| Compound | Space group | Case | Theory | Ionization energy [eV] |
|---|---|---|---|---|
| Sr₅Zn₁₀As₆S₆ (201) | #64 | from the bulk band edges | ML-HSE | 4.27 |